{"compound": "Ag8InS8", "space_group": "P-4m2, No. 115", "method": "ML-r2SCAN meta-GGA", "interband contribution to ε2 at 1.25 eV": 3.6}
{"compound": "Mn2Co11AgPt9Au", "space_group": "P4/m", "method": "ML-r2SCAN meta-GGA", "cohesive energy including spin-orbit coupling [eV/atom]": 4.8}
{"compound": "ZrMo2B4", "space_group": "Immm, No. 71", "method": "ML-r2SCAN meta-GGA", "optical reflectivity R at 633 nm [%]": 60}
{"compound": "I4/mmm SrO2(001) on R-3m GeSb2Te4(0001)", "method": "ML-r2SCAN+rVV10", "interface dipole [eV]": -0.1}